Values estimated by a neural network for real and hypothetical materials (not simulated directly).

Calculations on amorphous Ge14Se57Te29 with ML-r²SCAN+rVV10 (remark: a learned potential made the glass) yield an E-modulus of 15.4 GPa.
With ML-r2SCAN, we obtain for BiTeSe4 (space group P2/m, no. 10) an estimated E_gap of 0.00 eV.
Calculations on Ge and Si on each other's sites in Be2GeSiP4 (space group I-4) (charge: 0) with ML-r2SCAN yield a close anti-site pair energy of -0.03 eV.
With ML-r2SCAN, we obtain for bismuth phosphate (BiPO4) (space group P3_121, no. 152) an estimated E_gap of 4.70 eV.